Estimated by a model fitted to DFT

estimated HSE06 predicts that the first-neighbour pair formed by substitutional Sn on the Si site and the Ti-on-Si substitution in β-Si3N4 has a binding energy (positive if they attract) (Sn_Si(-2) + Ti_Si(-1) → Sn_Si–Ti_Si(-3)) of -0.58 eV.

ML-r2SCAN gives Co atom at an interstitial site carrying total charge +1 in In2O3 (bixbyite) a migration barrier of 0.87 eV.

surrogate HSE06 predicts that Mg on Ga's site next to Sr on Ga's site in wurtzite GaN [P63mc] has a pair binding energy (Mg_Ga(-1) + Sr_Ga(+1) → Mg_Ga–Sr_Ga(0)) of 0.73 eV.

ML-HSE06 gives P on Si's site next to Zn on C's site in 4H-SiC [P63mc] a fixed-charge binding energy for P_Si(+1) + Zn_C(+1) → P_Si–Zn_C(+2) of 0.43 eV.

ML-estimated HSE06 predicts that Mn occupying one Zr site paired with Co at an interstitial site at nearest-neighbour distance in monoclinic ZrO2 [P21/c] has a defect-pair binding energy for Mn_Zr(-2) + Co_i(+1) → Mn_Zr–Co_i(-1) of 1.04 eV.

ML-HSE06 predicts that one H atom in an interstitial position adjacent to C occupying one Hf site in HfZrO4 [Pc] (an ordered alloy) (remark: shallow levels aren't counted) has an energy of the +2/+1 transition below the conduction band bottom of 4.87 eV.

ML-estimated HSE06 gives lithium on the indium site next to zirconium substituting for zinc in crystalline InGaZnO4, with Ga and Zn ordered in rows (remark: shallow levels aren't counted) a thermodynamic charge transition level (+2/+1) from the valence band of 0.13 eV.

surrogate HSE06 predicts that Sr on the Hf sublattice directly beside a single Mn atom replacing Hf in polar orthorhombic HfO2 has a binding energy (positive if they attract) (Mn_Hf(0) + Sr_Hf(-2) → Mn_Hf–Sr_Hf(-2)) of 0.32 eV.